Estimated by a model fitted to DFT

ML-predicted r2SCAN+rVV10 run on I41md TaP(103) on Fm-3m Ni(111) finished: ideal work of separation (W_sep) = 3.6 J m⁻²
ML-predicted r2SCAN+rVV10 run on SnF3(111) on B6P(0001) finished: ideal work of separation (W_sep) = 2.4 J m⁻²
ML-predicted r2SCAN+rVV10 run on Ti(0001) on B-ended W2B(001) (CuAl2 structure) (remark: this method has passed no lab check, and failed one on pairs that react) finished: separation work = 5.7 J m⁻²
ML-predicted r2SCAN+rVV10 run on ZrB12(110) on tetragonal ZrO2(100) (remark: this method failed a lab check: work of separation) finished: ideal work of separation (W_sep) = 2.6 J m⁻²
ML-predicted r2SCAN+rVV10 run on FeAl3Si2(001) on TiSe2(0001) finished: ideal work of separation (W_sep) = 1.3 J m⁻²
ML-predicted r2SCAN+rVV10 run on Fm-3m PtIn2(111) on R-3 NiTiO3(0001) (remark: this method failed a lab check: work of separation) finished: ideal work of separation (W_sep) = 1.4 J m⁻²
ML-predicted r2SCAN+rVV10 run on Mo3Ga(100) on LiTa3O8(110) (remark: this method failed a lab check: work of separation) finished: ideal work of separation (W_sep) = 1.5 J m⁻²
ML-predicted r2SCAN+rVV10 run on In(110) on YNiBi(100) (remark: this method failed a lab check: work of separation) finished: ideal work of separation (W_sep) = 1.5 J m⁻²